Estimates for ideal, clean interfaces

{"formula": "film of MoP(10-11) on CoPt(101)", "xc": "ML-r2SCAN+rVV10", "W_sep [J m⁻²]": 3.62}
{"formula": "film of Nb3Au(100) on K2PdCl4(001)", "xc": "ML-r2SCAN+rVV10", "remark": "this method failed a lab check: work of separation", "W_sep [J m⁻²]": 2.13}
{"formula": "film of As2Se3(010) on Cu2CdSiTe4(110)", "xc": "ML-r2SCAN+rVV10", "W_sep [J m⁻²]": 0.38}
{"formula": "film of SrAg5(11-21) on ScRh3(111)", "xc": "ML-r2SCAN+rVV10", "W_sep [J m⁻²]": 2.54}
{"formula": "film of VRh3(111) on Ti3O(10-10)", "xc": "ML-r2SCAN+rVV10", "W_sep [J m⁻²]": 4.41}
{"formula": "film of MnIr(110) on GdNbO4(010)", "xc": "ML-r2SCAN+rVV10", "remark": "this method failed a lab check: work of separation", "W_sep [J m⁻²]": 1.62}
{"formula": "RuAl(110) on SrO(110) (rock salt structure)", "xc": "ML-r2SCAN+rVV10", "remark": "this method failed a lab check: a work of adhesion's change between two substrates", "W_sep [J m⁻²]": 1.46}
{"formula": "film of Mo3B2(100) on PdHg(111)", "xc": "ML-r2SCAN+rVV10", "W_sep [J m⁻²]": 3.16}
{"formula": "film of BaNiO3(10-10) on Nb2O5(100)", "xc": "ML-r2SCAN+rVV10", "W_sep [J m⁻²]": 0.85}
{"formula": "P-31m Ta2N(11-2-1) on P212121 BaSiO3(001)", "xc": "ML-r2SCAN+rVV10", "remark": "this method failed a lab check: work of separation", "W_sep [J m⁻²]": 1.41}
{"formula": "film of Pt(111) on HoS(100)", "xc": "ML-r2SCAN+rVV10", "W_sep [J m⁻²]": 2.92}
{"formula": "Im-3m Ta(110) on P63/mmc La(0001)", "xc": "ML-r2SCAN+rVV10", "W_sep [J m⁻²]": 2.83}